# Approximate values from a learned model (not simulated directly)

1. Cu2ZnSiSSe3 (space group No. 8): ML-r²SCAN vibrational free energy (1000 K) -385 meV/atom
2. Y-Ta-In-Co compound Y5Ta2In6Co6 (space group No. 139): ML-r²SCAN vibrational free energy (1000 K) -430 meV/atom
3. ordered Sr0.75Ca0.25S (space group No. 65): ML-r²SCAN+rVV10 vibrational free energy (1000 K) -379 meV/atom
4. aluminum tungsten nitride AlW6N9 (space group No. 61): ML-r²SCAN vibrational free energy (1000 K) -157 meV/atom
5. Ba3FeS4 (space group Pna21): ML-r²SCAN vibrational free energy (1000 K) -433 meV/atom
6. Sm2O2S (space group No. 164): ML-r²SCAN vibrational free energy (1000 K) -288 meV/atom
7. CuCdMnSnSe4 (space group C2/m): ML-r²SCAN+rVV10 vibrational free energy (1000 K) -490 meV/atom
8. copper iron sulfide CuFeS2 (space group No. 122): ML-r²SCAN vibrational free energy (1000 K) -347 meV/atom
9. CoH10C11S2N6 (space group No. 2): ML-r²SCAN+rVV10 vibrational free energy (1000 K) 1 meV/atom
10. strontium aluminum telluride SrAl2Te4 (space group No. 82): ML-r²SCAN+rVV10 vibrational free energy (1000 K) -475 meV/atom
11. Na2(OH)Cl (space group No. 62): ML-r²SCAN vibrational free energy (1000 K) -252 meV/atom
12. yttrium thallium sulfide YTlS3 (space group No. 160): ML-r²SCAN+rVV10 vibrational free energy (1000 K) -424 meV/atom
13. titanium cobalt silicide TiCo4Si3 (space group No. 123): ML-r²SCAN vibrational free energy (1000 K) -259 meV/atom
14. K2ZnHgS18O2 (space group No. 122): ML-r²SCAN+rVV10 vibrational free energy (1000 K) -352 meV/atom
15. Ba2AsO3N (space group No. 62): ML-r²SCAN vibrational free energy (1000 K) -302 meV/atom
16. lithium scandium aluminum telluride Li3Sc2AlTe6 (space group No. 166): ML-r²SCAN+rVV10 vibrational free energy (1000 K) -438 meV/atom
17. Cr8Cu8Sn7PbO32 (space group No. 195): ML-r²SCAN vibrational free energy (1000 K) -218 meV/atom
18. magnesium lutetium selenide MgLu2Se4 (space group No. 122): ML-r²SCAN vibrational free energy (1000 K) -447 meV/atom
19. NaCoF3 (space group Cmcm): ML-r²SCAN+U vibrational free energy (1000 K) -294 meV/atom
20. Zr-Al-Ni-Ir compound Zr7Al8Ni8Ir (space group No. 10): ML-r²SCAN vibrational free energy (1000 K) -334 meV/atom
21. (H3O)CdF3 (space group Pnma): ML-r²SCAN+rVV10 vibrational free energy (1000 K) -106 meV/atom
22. gold actinium sulfide AuAcS3 (space group No. 12): ML-r²SCAN vibrational free energy (1000 K) -414 meV/atom
23. silver nickel fluoride AgNi3F6 (space group No. 12): ML-r²SCAN vibrational free energy (1000 K) -306 meV/atom
24. strontium calcium neptunium oxide Sr2CaNpO6 (space group No. 14): ML-r²SCAN vibrational free energy (1000 K) -280 meV/atom
25. B3Te2S4 (space group C2): ML-r²SCAN+rVV10 vibrational free energy (1000 K) -261 meV/atom
26. lutetium niobium oxide Lu3NbO7 (space group No. 20): ML-r²SCAN vibrational free energy (1000 K) -251 meV/atom
27. LaPdSbO6 (space group No. 149): ML-r²SCAN vibrational free energy (1000 K) -214 meV/atom
28. FeTeS (space group No. 31): ML-r²SCAN vibrational free energy (1000 K) -303 meV/atom
29. BaGa12O19 (space group P63mc): ML-r²SCAN vibrational free energy (1000 K) -195 meV/atom
30. lanthanum scandium aluminum oxide La3Sc2AlO9 (space group No. 2): ML-r²SCAN vibrational free energy (1000 K) -234 meV/atom
31. Zr3Zn3N (space group Fd-3m): ML-r²SCAN vibrational free energy (1000 K) -348 meV/atom
32. Si(PO4)F (space group No. 24): ML-r²SCAN vibrational free energy (1000 K) -104 meV/atom